## YAgZrS4 in Imma, N on S's site
ML-HSE06 hybrid DFT results
remark: further charges may be stable
ε(0/−1) − Ev: 0.0 eV

## SnAg2TeS2 in Imm2, carbon substituting for sulfur (CS)
ML-DD-RSH-CAM results
remark: further charges may be stable
ε(0/−1) − Ev: 0.8 eV

## NbGdBa2O6 in P-4b2, tungsten substituting for niobium (WNb)
ML-HSE06 hybrid DFT results
remark: further charges may be stable
ε(0/−1) − Ev: 4.1 eV

## Sr3SiO in Pnma, Li on Sr's site
ML-r2SCAN+rVV10 with HSE06 band edges results
remark: further charges may be stable
ε(0/−1) − Ev: 0.0 eV

## Li4HfTiO6 in C2, Fe on Li's site
ML-HSE06 hybrid DFT results
remark: further charges may be stable
ε(0/−1) − Ev: 4.6 eV

## PbNb2O6 in C2/c, O vacancy
ML-HSE06 hybrid DFT results
remark: further charges may be stable
ε(0/−1) − Ev: 3.1 eV

## Zr3O3N2 in Cm, vanadium substituting for zirconium
ML-HSE06 hybrid DFT results
remark: further charges may be stable
ε(0/−1) − Ev: 2.0 eV

## Li2CdSnTeS3 in Cm, Cd vacancy
ML-r2SCAN+rVV10 with HSE06 band edges results
remark: further charges may be stable
ε(0/−1) − Ev: 0.8 eV

## InZn2AgTe4 in I-42m, silver vacancy defect (VAg)
ML-HSE06 hybrid DFT results
remark: further charges may be stable
ε(0/−1) − Ev: 0.0 eV

## Cu2CaSiTeS3 in Cm, Te vacancy
ML-r2SCAN with HSE06 band edges results
remark: further charges may be stable
ε(0/−1) − Ev: 1.6 eV

## TaFeO4 in Amm2, nitrogen substituting for oxygen (NO)
ML-r2SCAN with HSE06 band edges results
remark: further charges may be stable
ε(0/−1) − Ev: 1.5 eV

## GaCd2AgSe4 in I-42m, scandium substituting for cadmium (ScCd)
ML-r2SCAN+rVV10 with HSE06 band edges results
remark: further charges may be stable
ε(0/−1) − Ev: 1.8 eV

## ZrHf7O16 in P-1, manganese substituting for hafnium (MnHf)
ML-HSE06 hybrid DFT results
remark: further charges may be stable
ε(0/−1) − Ev: 1.8 eV

## Cu2CdSiTe3Se in Cm, Cd vacancy
ML-r2SCAN+rVV10 with HSE06 band edges results
remark: further charges may be stable
ε(0/−1) − Ev: 0.0 eV

## SrB2Se4 in I-4, antimony substituting for selenium (SbSe)
ML-HSE06 hybrid DFT results
remark: further charges may be stable
ε(0/−1) − Ev: 1.6 eV

## DyTlTe4 in P4/nbm, europium substituting for dysprosium (EuDy)
ML-r2SCAN+rVV10 with HSE06 band edges results
remark: further charges may be stable; 4f levels left out
ε(0/−1) − Ev: 0.1 eV

## AlLiTe2 in I-42d, rhodium substituting for lithium (RhLi)
ML-HSE06 hybrid DFT results
remark: further charges may be stable
ε(0/−1) − Ev: 2.1 eV

## Sn3Ba2O8 in C2/m, gallium substituting for tin (GaSn)
ML-HSE06 hybrid DFT results
remark: further charges may be stable
ε(0/−1) − Ev: 1.2 eV

## Sr2MgBiSb in Cmc21, C on Sb's site
ML-HSE06 hybrid DFT results
remark: further charges may be stable
ε(0/−1) − Ev: 0.5 eV

## CoP2 in P21/c, carbon substituting for phosphorus (CP)
ML-r2SCAN with HSE06 band edges results
remark: further charges may be stable
ε(0/−1) − Ev: 0.1 eV

## Al2InP3 in Cc, carbon substituting for phosphorus (CP)
ML-HSE06 hybrid DFT results
remark: further charges may be stable
ε(0/−1) − Ev: 0.1 eV

## double perovskite CaBa2TeO6, potassium substituting for barium (KBa)
ML-r2SCAN with HSE06 band edges results
remark: further charges may be stable
ε(0/−1) − Ev: 0.8 eV

## Ga2Te3 in I41md, hydrogen interstitial (H_i)
ML-r2SCAN with HSE06 band edges results
remark: further charges may be stable
ε(0/−1) − Ev: 1.0 eV

## TiSe2O6 in P21/c, hydrogen interstitial (H_i)
ML-HSE06 hybrid DFT results
remark: further charges may be stable
ε(0/−1) − Ev: 3.5 eV

## Hf2N2Se in P63/mmc, aluminum substituting for hafnium (AlHf)
ML-r2SCAN with HSE06 band edges results
remark: further charges may be stable
ε(0/−1) − Ev: 0.0 eV

## Sn3N4 in P31c, carbon substituting for tin (CSn)
ML-DD-RSH-CAM results
remark: further charges may be stable
ε(0/−1) − Ev: 2.6 eV

## Al3YO6 in Ibam, magnesium substituting for yttrium (MgY)
ML-r2SCAN with HSE06 band edges results
remark: further charges may be stable
ε(0/−1) − Ev: 1.4 eV

## WSrBa2O6 in C2/m, cesium substituting for barium (CsBa)
ML-r2SCAN with HSE06 band edges results
remark: further charges may be stable
ε(0/−1) − Ev: 1.2 eV

## Mg3BN3 in P4/mmm, tin substituting for boron (SnB)
ML-HSE06 hybrid DFT results
remark: further charges may be stable
ε(0/−1) − Ev: 0.5 eV

## SnIn2O5 in Cmcm, aluminum substituting for tin (AlSn)
ML-HSE06 hybrid DFT results
remark: further charges may be stable
ε(0/−1) − Ev: 1.2 eV

## Sc2ZnO4 in Fd-3m, cobalt substituting for zinc (CoZn)
ML-r2SCAN with HSE06 band edges results
remark: further charges may be stable
ε(0/−1) − Ev: 4.5 eV

## Pd3Rb2Se4 in Fddd, nitrogen substituting for selenium (NSe)
ML-HSE06 hybrid DFT results
remark: further charges may be stable
ε(0/−1) − Ev: 1.1 eV